Surrogate-model predictions

Formula, Space group, Case, Functional, Migration barrier [eV]
HfSiO4, I41/amd, "Mn migration by the interstitial mechanism, zircon-type, charge +1", ML-predicted r²SCAN, 0.51
C, Fd-3m, "Se migration by the interstitial mechanism, diamond-cubic, charge -2", ML-predicted r²SCAN, 5.58
rock salt titanium carbide, Fm-3m, vanadium–vacancy pair moving on the carbon sublattice, ML-r²SCAN, 4.59
tetragonal zirconia, P42/nmc, "migration of the indium interstitial, charge state +1", surrogate r²SCAN, 1.38